Estimates, from a fitted model

# ML-estimated elastic stiffness constant C44 [GPa]; ML-estimated bulk modulus [GPa]; ML-estimated average volume per atom [Å³]
H₄Zr | 39.8 84 7.82
Zr₀.₃Hf₀.₇C₀.₉₄ | 179 234 12.90
Ta0.96Nb0.04 | 80 199 18.02
Ce₂In₁₇ | 21.5 51 25.7
Pr₀.₀₈Y₀.₉₂Se | 20.7 82 23.7
Ge₀.₄Sn₀.₆ | 36.9 56 29.3
Ge₁₂O₂₉Rb₇Tb | 32.3 69 15.37
K₂Si₃ | 16.0 24.9 28.0
HfTa₂ | 37.4 147 19.73
GdScV2O8 | 43.2 139 12.94
Cd₂.₂₃Sr₀.₂Fe₀.₄₇Ca₀.₁₂Al₁.₉₈Si₃O₁₂ | 75 174 10.52
AsLuMn₂O₁₁ | 19.7 39.3 15.17
AlBaF₇Rb₂ | 19.3 39.3 16.83
Ca₀.₉Sr₀.₁F₂ | 33.0 81 13.76
CeNi2BRh2 | 64 170 13.64
RuTiV | 70 205 14.41
Au₃ErPd₅Sn | 52 147 16.86
GaSiFe2 | 149 198 11.58
CsSn₀.₅₅Ge₀.₄₅Br₃ | 6.8 16.9 37.5
CaMg₀.₃₄Nb₀.₆₆O₃ | 84 144 11.95
K2CaO2 | 23.2 49.9 18.58
OAs₀.₇₅₇₄V₀.₁₇₇₇ | 17.3 30.8 15.68
FO₁₂Pb₅V₃ | 23.9 48.0 15.63
In₇Mo₃ | 56 101 20.7